intermetallic Y₄Co₂NiGa (space group R3̄m, #166) was studied in ML-r2SCAN, where its elastic constant (C13) equals 44 GPa.

Within ML-r2SCAN, Ni5AuS (space group P4/mmm) is found to have an elastic constant (C13) of 146 GPa.

Sc4InSiPdPt (space group C2) was studied in ML-r2SCAN, where its elastic constant (C13) equals 68 GPa.

intermetallic YTcAl₄ (space group Pbam, #55) was studied in ML-r2SCAN, where its elastic constant (C13) equals 67 GPa.

Within ML-r2SCAN+rVV10, Ni₂VS₆ (nickel vanadium sulfide) (space group C2/m, #12) is found to have an elastic constant (C13) of 26 GPa.

NdMnSi (neodymium manganese silicide) (space group P4/nmm, #129) was studied in ML-r2SCAN, where its elastic constant (C13) equals 46 GPa.

VCr₃As₄ (vanadium chromium arsenide) (space group P4/mmm, #123) was studied in ML-r2SCAN+rVV10, where its elastic constant (C13) equals 58 GPa.

Within ML-r2SCAN, BaCe₅O₁₁ (barium cerium oxide) (space group P2₁/c, #14) is found to have an elastic constant (C13) of 94 GPa.

PdHf15O32 (space group C2) was studied in ML-r2SCAN, where its elastic constant (C13) equals 139 GPa.

K₂NbO₂F₃ (space group Pnma, #62) was studied in ML-r2SCAN, where its elastic constant (C13) equals 25 GPa.

Within ML-r2SCAN, intermetallic Al₃Ni₈Sn (space group R3m, #160) is found to have an elastic constant (C13) of 115 GPa.

Within ML-r2SCAN, NbSb (space group Amm2) is found to have an elastic constant (C13) of 91 GPa.

SrZnO₂ (strontium zinc oxide) (space group Pnma, #62) was studied in ML-r2SCAN, where its elastic constant (C13) equals 64 GPa.

Within ML-r2SCAN, intermetallic Sc₂RuNi₂ (space group I4/mmm, #139) is found to have an elastic constant (C13) of 97 GPa.

ZrTeAs2PtS10 (space group P-1) was studied in ML-r2SCAN+rVV10, where its elastic constant (C13) equals 13 GPa.

Within ML-r2SCAN, intermetallic Y₂HfPd₃ (space group Fmmm, #69) is found to have an elastic constant (C13) of 82 GPa.

NbZrW2S8 (space group Pmm2) was studied in ML-r2SCAN+rVV10, where its elastic constant (C13) equals 13 GPa.

Within ML-r2SCAN, Tb₂Pt₁₂Sb₇ (terbium platinum antimonide) (space group P6̄, #174) is found to have an elastic constant (C13) of 126 GPa.

Within ML-r2SCAN, intermetallic NbTi₂Sn₆ (space group C222, #21) is found to have an elastic constant (C13) of 50 GPa.

ordered TmSb₀.₅As₀.₅ (space group P4̄m2, #115) was studied in ML-r2SCAN, where its elastic constant (C13) equals 43 GPa.

Within ML-r2SCAN, Ni₂PdPtSi₂ (nickel palladium platinum silicide) (space group P4mm, #99) is found to have an elastic constant (C13) of 164 GPa.

Within ML-r2SCAN, intermetallic HfCu₄Mg₃ (space group P4/mmm, #123) is found to have an elastic constant (C13) of 75 GPa.

Within ML-r2SCAN, Zr₄SnC₃ (zirconium tin carbide) (space group P6₃/mmc, #194) is found to have an elastic constant (C13) of 91 GPa.

Within ML-r2SCAN+rVV10, NaNdSe₂ (sodium neodymium selenide) (space group R3̄m, #166) is found to have an elastic constant (C13) of 23 GPa.